Please note that all values here are machine-learned estimates of the indicated method's results, not actual calculations or measurements. Some random noise has been added.

Surrogate DFT-r2SCAN puts the segregation energy (minimum dopant energy over interface sites minus its energy within the semiconductor) for a-Y0.8Ta0.2O1.7 on SiGe3 (001) with one Cu atom in an interstitial position at the interface (remark: an idealized interface; a learned potential made the glass) at about -0.8 eV.
The predicted interfacial dopant segregation energy for an interstitial Ta atom at the interface of WN on Si (110) (remark: an idealized interface), using surrogate DFT-r2SCAN, is -2.1 eV.
The surrogate DFT-r2SCAN data give the bulk-to-interface transfer energy (dopant energy at the best interface site minus that in the semiconductor) for the W interstitial at the interface of BaSi (relaxed from COD 2311051) on Si (001) (remark: an idealized interface) as -1.2 eV.
This section concerns a single Sb atom replacing Si placed at the WGe2-on-Si (001) interface (remark: an idealized interface), whose interface segregation energy in surrogate DFT-r2SCAN is -1.3 eV.
The surrogate DFT-r2SCAN functional places the dopant segregation energy (positive if the dopant prefers the semiconductor interior to every interface site) for an interface between In (body-centred tetragonal) and Ge (110) containing B at a site normally held by Ge (remark: an idealized interface) at -0.2 eV.
[surrogate DFT-r2SCAN] The best-site segregation energy (interface minus semiconductor interior) for the Fe interstitial located at the Ge (001)/a-La2O3 boundary (remark: an idealized interface; a learned potential made the glass) is about -1.7 eV.
In the case of vanadium at an interstitial site at the plane of contact between HfGa3 (relaxed from COD 1522705) and Si (110) (remark: an idealized interface), the interfacial segregation energy (energy at the preferred interface site, taking the semiconductor interior as zero) from surrogate DFT-r2SCAN is -2.3 eV.
